Neural-network predictions for materials that may not exist (not calculations).

1. MnCuTiSe3 [P21/m]: ML-r²SCAN+rVV10 shifted to the HSE06 gap predicted E_onset − Eg 0.182 eV
2. Tl3AuS3Cl5 [P-1]: ML-r²SCAN+rVV10 shifted to the HSE06 gap predicted E_onset − Eg 0.147 eV